Machine-learning estimates, not calculations

WC-type ZrTe(10-10)/orthorhombic FeSi2(201) by ML-estimated r²SCAN+rVV10 (remark: this method failed a lab check: work of separation) => W_sep 0.91 J m⁻²
orthorhombic CaTi2O4(010)/cubic YbHg(110) by ML-estimated r²SCAN+rVV10 => W_sep 1.93 J m⁻²
Fd-3m YRh2(111) on P-3m1 CaZn2P2(0001) by ML-estimated r²SCAN+rVV10 (remark: this method failed a lab check: work of separation) => W_sep 2.43 J m⁻²
Fm-3m ScB12(100) on Fm-3m K2O(111) by ML-estimated r²SCAN+rVV10 (remark: this method failed a lab check: work of separation) => W_sep 0.75 J m⁻²
tetragonal CuAu(001)/matlockite-type CaHBr(001) by ML-estimated r²SCAN+rVV10 (remark: this method failed a lab check: work of separation) => W_sep 0.38 J m⁻²
rutile-type IrO2(101)/ε-Ni3N(0001) by ML-estimated r²SCAN+rVV10 => W_sep 3.33 J m⁻²
fcc Cu(110)/cubic RbCl(100) by ML-estimated r²SCAN+rVV10 (remark: this method failed a lab check: work of separation) => W_sep 0.38 J m⁻²
Fd-3m Ge(110) on P4/nmm AgLaOS(001) by ML-estimated r²SCAN+rVV10 => W_sep 1.29 J m⁻²
Mo2B(101)/Pt3Sn(111) interface by ML-estimated r²SCAN+rVV10 (remark: this method has passed no lab check, and failed one on pairs that react) => W_sep 3.94 J m⁻²
Na(110) on CaCO3(10−14) (calcite structure) by ML-estimated r²SCAN+rVV10 (remark: this method failed a lab check: a work of adhesion's change between two substrates) => W_sep 0.44 J m⁻²
hexagonal NbAu2(11-20)/monoclinic Bi2Se3O10(110) by ML-estimated r²SCAN+rVV10 (remark: this method failed a lab check: work of separation) => W_sep 2.55 J m⁻²
Im-3m Na(110) on P21/m HfS3(001) by ML-estimated r²SCAN+rVV10 (remark: this method failed a lab check: work of separation) => W_sep 1.24 J m⁻²
hexagonal PdTe(10-11)/orthorhombic PbCl2(001) by ML-estimated r²SCAN+rVV10 (remark: this method failed a lab check: work of separation) => W_sep 0.39 J m⁻²
orthorhombic Y4C5(100)/monoclinic ZrSe3(101) by ML-estimated r²SCAN+rVV10 (remark: this method failed a lab check: work of separation) => W_sep 2.21 J m⁻²
tetragonal TiAl3(001)/monoclinic La2Si2O7(011) by ML-estimated r²SCAN+rVV10 (remark: this method failed a lab check: work of separation) => W_sep 1.3 J m⁻²
rhombohedral ZnCO3(10-14)/cubic RuSi(100) by ML-estimated r²SCAN+rVV10 => W_sep 0.74 J m⁻²
hexagonal MoP(10-10)/rhombohedral RbLuS2(10-11) by ML-estimated r²SCAN+rVV10 (remark: this method failed a lab check: work of separation) => W_sep 0.33 J m⁻²
P42/mnm RuO2(100) on P63/mmc Mg(10-11) by ML-estimated r²SCAN+rVV10 => W_sep 3.68 J m⁻²
R-3m Ti8C5(01-12) on Pm-3m HoTl(100) by ML-estimated r²SCAN+rVV10 => W_sep 2.6 J m⁻²
Nb2O5(111)/CuPd(110) interface by ML-estimated r²SCAN+rVV10 (remark: this method failed a lab check: a work of adhesion's change between two substrates) => W_sep 1.09 J m⁻²
tetragonal Hf2Si(001)/D03-ordered Fe3Al(100) by ML-estimated r²SCAN+rVV10 => W_sep 4.62 J m⁻²
trigonal AgScSe2(10-12)/orthorhombic MoO3(100) by ML-estimated r²SCAN+rVV10 => W_sep 0.62 J m⁻²
trigonal CaMg2Bi2(0001)/orthorhombic BaCu2S2(001) by ML-estimated r²SCAN+rVV10 => W_sep 1.29 J m⁻²
cubic TiC(100)/trigonal BaMg2P2(0001) by ML-estimated r²SCAN+rVV10 (remark: this method failed a lab check: work of separation) => W_sep 1.28 J m⁻²